compound; space group; functional; ΔE_ads(CH₃) at the HSE06 level [eV]
monoclinic AuBa₁₂Pt₅(010); C2/m, #12; an ML model of the study of adsorption in HSE06 (starting from r²SCAN's structures); 0.47